Estimates, from a fitted model

# ML-estimated band gap [eV]; ML-estimated formation enthalpy [eV/atom]; ML-estimated Debye temperature θ_D [K]; ML-estimated linear thermal expansivity [10⁻⁶/K]; ML-estimated volume per atom [Å³ per atom]
La3BSeO9: 4.56, -2.93, 375, 11.3, 13.8
Zn$_{0.03}$Cu$_{0.97}$O: 1.52, -0.81, 345, 9.0, 10.5
MgSi$_{0.25}$Ge$_{0.75}$O$_{3}$: 5.94, -2.68, 660, 7.8, 10.5
Cs2SiWO6: 3.99, -2.56, 243, 17.1, 17.8
S$_{3}$Se$_{5}$SnSr$_{6}$: 2.39, -1.99, 240, 14.8, 28
Ag$_{9}$Ca$_{2}$S$_{16}$Sb$_{3}$Sn: 1.65, -0.49, 198, 14.6, 23
tetragonal LaOBr$_{0.96}$Cl$_{0.04}$ (P4/nmm, #129): 5.41, -3.37, 261, 17.2, 21
Al$_{0.85}$In$_{0.15}$As$_{0.75}$Sb$_{0.25}$: 1.72, -0.45, 327, 4.7, 25
InAs0.09P0.91: 1.26, -0.35, 297, 4.8, 26
Zn$_{0.71}$S$_{0.55}$Ga$_{0.45}$P$_{0.29}$: 2.27, -0.73, 334, 9.0, 20
CsErS$_{3}$Zn: 3.33, -1.78, 221, 18.5, 26
KYTeSe2O8: 3.94, -1.80, 263, 20.6, 16.3
Al0.01Ga0.99N: 3.38, -0.75, 633, 3.9, 11.5
CrAg0.98Cu0.02P2S6: 1.29, -0.46, 239, 15.8, 20
Ce$_{2.85}$La$_{0.15}$Mg$_{0.5}$SiS$_{7}$: 2.41, -2.03, 296, 11.2, 23
GaAs$_{0.32}$P$_{0.68}$: 2.09, -0.48, 404, 5.5, 21
PbS$_{0.6}$O$_{0.4}$: 1.07, -0.75, 168, 19.6, 24
Ba$_{3}$Ca$_{6}$LaSb$_{7}$: 0.93, -1.19, 220, 14.9, 35
AgI$_{2}$O$_{8}$P: 3.13, -0.85, 242, 19.5, 14.5
AgGa$_{0.96}$In$_{0.04}$GeS$_{4}$: 2.89, -0.59, 255, 8.2, 22
GeKO$_{9}$PSe$_{2}$: 5.01, -1.70, 359, 17.2, 14.2
Bi$_{3}$IIn$_{2}$S$_{7}$: 1.56, -0.50, 189, 15.6, 25
KNdS$_{1.84}$Cl$_{0.16}$: 3.46, -2.12, 273, 17.7, 27
AgBiF$_{8}$Mg$_{2}$: 4.77, -2.86, 344, 15.9, 13.0
BaF$_{9}$MgNa$_{2}$V$_{3}$: 3.35, -3.15, 408, 18.8, 13.2
P$_{0.046}$Ge$_{0.9166}$Si$_{0.0283}$Sn$_{0.009}$: 0.72, -0.01, 339, 8.3, 22
ErCo2O5: 1.11, -2.09, 468, 9.3, 10.7
GdMnGa2SnAs5: 0.52, -0.53, 256, 11.6, 22
Cu$_{1.97}$Zn$_{0.882}$Cd$_{0.098}$Ge$_{0.09}$Si$_{0.93}$Se$_{4}$: 2.04, -0.50, 266, 9.9, 21
EuZn$_{0.4}$Cd$_{0.6}$GeSe$_{4}$: 2.16, -1.07, 199, 12.3, 27
orthorhombic BBa$_{2.4}$Ca$_{0.6}$PS$_{7}$ (Pnma, #62): 3.13, -1.54, 245, 16.4, 25
La$_{2}$S$_{6}$SnSr: 1.59, -1.89, 285, 14.1, 24